The material of interest, CsBaF3, has an ML-estimated elastic constant C11 of 56 gigapascals. Sample: Cs6Mn4SnBr15Cl. Known ML-estimated elastic constant c11: 31 gigapascals. Answer: the room-temperature ML-estimated elastic stiffness constant C11 of Ge0.12Cu0.88 is 189 gigapascals. Pb3MgNb2S9 has a room-temperature ML-estimated elastic stiffness constant C11 of 62 GPa.